These calculated values have been blurred a little, so none is exact.

Note on a defect pair of Sc substituting for Hf and La substituting for Hf (Sc$_{Hf}$–La$_{Hf}$) in monoclinic ordered Hf$_{0.5}$Zr$_{0.5}$O$_2$ (Pc, #7, compositionally ordered alloy) (remark: the host may rearrange around La_Hf–Sc_Hf(0)): binding energy (energy cost of separating the pair) for La$_{Hf}^{0}$ + Sc$_{Hf}^{0}$ → (La$_{Hf}$-Sc$_{Hf}$)$^{0}$ with approximate PBE0 is 0.8 eV.
The approximate r2SCAN+rVV10 result for the unrelaxed work of separation W$_{sep}$ of monolayer PtSe2 on Pt(110) is 1.45 J/m^2.
Based on approximate HSE06 hybrid DFT, the binding energy (energy cost of separating the pair) for E$_F$ = E$_v$ + E$_g$/2 for a defect pair of a N vacancy and P substituting for Si (V$_{N}$–P$_{Si}$) in beta-silicon nitride (remark: P_Si–v_N can rearrange into a lower defect) is estimated at about 2.4 eV.
The predicted electron Schottky barrier for Cd on O-terminated diamond(111) (remark: this method failed its lab check), using approximate r2SCAN with HSE06 band edges, is 3.6 eV.
Property: band offset shift (Ge − Si); system: the Ge/Si(110) heterojunction with Pb on an interfacial Ge or Si site (sheet concentration of 0.8×10¹⁴ atoms/cm²); approximate r2SCAN meta-GGA value: about -0.03 eV.
Result for a R32 Ni$_3$S$_2$ (10$\bar{1}$1) contact to I$\bar{4}$2m Cu$_2$CdSnTe$_4$ (001) (remark: this method failed a lab check: a barrier's change between two metals on one substrate), approximate r2SCAN+rVV10 with HSE06 band edges level, electron Schottky barrier: 0.3 eV.
In the approximate HSE06 + spin-orbit coupling description of the Al$_{0.9375}$In$_{0.0625}$N–Ga$_{0.75}$Al$_{0.25}$N heterointerface, strained to GaN (0001) (remark: this method failed a lab check: barrier for holes), the band offset VBM(In$_{0.0625}$Al$_{0.9375}$N) − VBM(Al$_{0.25}$Ga$_{0.75}$N) is -0.26 eV.
Checked the approximate HSE06 hybrid DFT binding energy (energy cost of separating the pair) for neutral pair from neutral constituents for a defect pair of Y substituting for La and Hf substituting for La (Y$_{La}$–Hf$_{La}$) in hexagonal lanthana (P$\bar{3}$m1, #164) (remark: a level of Hf_La(0) may be missing) and got -0.1 eV.
Using approximate HSE06 + spin-orbit coupling, we find that the band offset VBM(In$_{0.375}$Ga$_{0.625}$P$_{0.375}$Sb$_{0.625}$) − VBM(Zn$_{0.75}$Cd$_{0.25}$Se) for In0.375Ga0.625P0.375Sb0.625/Zn0.75Cd0.25Se on InP(110) is 1.48 eV.
For Cl diffusing interstitially in rutile titania (q=-1) (remark: r2SCAN's barrier changed by +0.42 eV from the smaller supercell to the larger, so it may not be converged in the cell's size; In r2SCAN another form that isn't compact lies up to 0.5 eV below the one that the barrier counts from), the approximate r2SCAN meta-GGA 3D migration barrier is 1.43 eV.
For the Ga$_{0.1875}$In$_{0.8125}$As–In$_{0.3125}$Al$_{0.25}$Ga$_{0.4375}$As heterointerface, strained to InP (001), the band offset VBM(In$_{0.8125}$Ga$_{0.1875}$As) − VBM(In$_{0.3125}$Al$_{0.25}$Ga$_{0.4375}$As) expected from approximate HSE06 + spin-orbit coupling is about 0.14 eV.
For a Σ17(530) grain boundary in Cu, second form, with S for its roomy atom, approximate r2SCAN meta-GGA gives the grain boundary segregation energy per defect as -1.8 eV.
Approximate HSE06 hybrid DFT | a defect pair of an interstitial H atom and C substituting for Al (H$_{i}$–C$_{Al}$) in sapphire (aluminum oxide) (remark: C_Al–H_i(+2) may not be converged) | (2+/0) CTL below the CBM | 4.63 eV
For reference, the approximate r2SCAN meta-GGA 3D migration barrier for migration of the W$_{Ru}$–V$_{Ru}$ pair in hcp ruthenium metal is about 2.36 eV.
For the grain boundary segregation energy per defect for a Σ9(221) grain boundary in Cu with C in hole 1 and C for its roomy atom and S for its tight atom, the approximate LDA (Quantum ESPRESSO, on a learned potential's structure) value is about -1.06 eV.
In approximate r2SCAN meta-GGA, the E$_{seg}$ (from bulk Ge) associated with Sb_Ge or Sb_Si at the Si$_{0.5}$Ge$_{0.5}$/Ge(001) heterointerface (sheet concentration of 0.78×10¹⁴ atoms/cm²) (remark: the alloy is an ordered stand-in) is -0.1 eV.
At the approximate HSE06 hybrid DFT level, the partitioning energy (bulk In$_{0.5}$Al$_{0.5}$As minus bulk InP) for the C-on-As or C-on-P substitutional defect at the interface of In$_{0.5}$Al$_{0.5}$As on (001) InP (sheet concentration of 1.43×10¹⁴ atoms/cm²) is about -0.43 eV.
The approximate HSE06 hybrid DFT value of the binding energy (energy cost of separating the pair) for B$_{Al}^{0}$ + V$_{N}^{2+}$ → (B$_{Al}$-V$_{N}$)$^{2+}$ for B on Al's site next to a vacancy of N in wurtzite AlN (P63mc) (remark: B_Al–v_N can rearrange into a lower defect) is about 1.97 eV.
